The numbers that follow are not calculations or measurements: all are machine-learned estimates of what the specified method would give. Some random noise has been added.

Surrogate DFT-HSE06 association energy (positive = bound) for neutral defects for substitutional vanadium on the germanium site next to substitutional arsenic on the germanium site in zinc-blende SiGe (#216, ordered mixed crystal): 0.7 eV.
If surrogate DFT-HSE06 is used for a single sodium interstitial attached to a cluster of three Sn substituted next to a vacancy in diamond-cubic Ge (Fd-3m), the resulting interstitial detachment energy (cost of moving the added interstitial far from the cluster, all species neutral) is 0.8 eV.
For the binding energy (positive if they attract) (between neutral defects) of a chromium substitutional next to the boron interstitial in germanium, surrogate DFT-HSE06 yields 2.4 eV.
Our surrogate DFT-HSE06 estimate of the binding energy (neutral pair from neutral constituents, positive means attraction) for a complex of a Ge-site vacancy and Ta substituting for Si (V(Ge)–Ta(Si)) in zinc-blende Si0.5Ge0.5 (ordered alloy structure) is 2.7 eV.
For the binding energy (positive if they attract) (between neutral defects) of the complex formed by gallium at the silicon position and an interstitial silver atom in zinc-blende SiGe (modeled as an ordered alloy), surrogate DFT-HSE06 yields about 1.4 eV.
The table lists the surrogate DFT-HSE06 pairing energy (neutral defects, > 0 is attractive) for a tin-on-silicon substitution paired with a vanadium-on-silicon substitution in zinc-blende SiGe (ordered mixed crystal) as 0.34 eV.
This section concerns one fluorine atom in an interstitial position attached to a monovacancy with one In substituted in its first shell in germanium, whose neutral-interstitial binding energy in surrogate DFT-HSE06 is about 1.79 eV.
For Sr on Si's site next to interstitial S in zinc-blende SiGe (F-43m, an ordered alloy), surrogate DFT-HSE06 gives the binding energy (neutral pair from neutral constituents, positive = bound) as 1.92 eV.
Question: For a Be_Ge-C_Ge pair in diamond-cubic germanium (Fd3̄m, cubic), what is the association energy (positive means attraction) for neutral defects in surrogate DFT-HSE06? Answer: -0.1 eV.
If surrogate DFT-HSE06 is used for chromium at an interstitial site bound to a dopant-vacancy complex of composition Bi2V in diamond-cubic Ge (Fd-3m) (remark: all defects neutral), the resulting interstitial trapping energy is about 1.67 eV.
For a system consisting of a defect pair of carbon at an interstitial site and fluorine incorporated on the silicon sublattice in zinc blende SiGe (No. 216, ordered alloy phase), the surrogate DFT-HSE06 pairing energy for neutral defects (isolated defects minus complex) is about 2.5 eV.
[surrogate DFT-HSE06] The pair binding energy (neutral pair from neutral constituents, > 0 is attractive) for the Nb interstitial next to substitutional Ag in germanium (Ge) is 1.79 eV.
In the surrogate DFT-HSE06 description of the Nb-Ba pair (NbGe–BaGe) in diamond-cubic Ge (Fd-3m, no. 227), the association energy for neutral pair from neutral constituents (positive = bound) is 2.7 eV.
Note on the vacancy-dopant cluster C4V in diamond cubic silicon (Fd-3m, No. 227) after capturing the copper interstitial (remark: all defects neutral): binding energy of the added interstitial with surrogate DFT-HSE06 is 2.26 eV.
Note that the surrogate DFT-HSE06 incremental binding energy (separate cluster and interstitial minus the combined complex, all neutral) for diamond cubic Si (Fd-3m, cubic) containing one aluminum atom in an interstitial position attached to a vacant site bordered by four Sn in substitutional positions is 2.3 eV.
Density functional theory with surrogate DFT-HSE06 puts the association energy (energy released on pairing) for neutral defects for a copper interstitial neighboring a sulfur substitutional on silicon in zinc-blende SiGe (ordered alloy) at about 0.9 eV.
